ML estimates for known or invented materials.

| compound | symmetry | method | ωp [eV] |
|---|---|---|---|
| Ca2Co6P5 | Pmn21 | ML-r2SCAN meta-GGA | 1.84 |
| CaCu2Ge | P63/mmc | ML-r2SCAN meta-GGA | 5.30 |
| CaO12Pd4Y3 | Pm | ML-r2SCAN+U | 1.72 |
| Co5Al8 | I-43m | ML-r2SCAN meta-GGA | 2.27 |
| Ba2PdS3 | Immm | ML-r2SCAN+rVV10 | 1.55 |
| Au5Ca4Sr | P4/mmm | ML-r2SCAN meta-GGA | 5.80 |
| GaNb6Ta | Pm-3 | ML-r2SCAN meta-GGA | 3.26 |
| Sr5Mg7SnGe7P4 | Pnc2 | ML-r2SCAN meta-GGA | 2.43 |